Estimates, from a fitted model

Here, tetragonal CsK2SnF7 (P4/mbm) has an ML-estimated a lattice parameter of 8.9 angstroms.
Here, hexagonal Ir0.19Os0.81 (P6_3/mmc) has an ML-estimated a lattice parameter of 2.94 angstroms.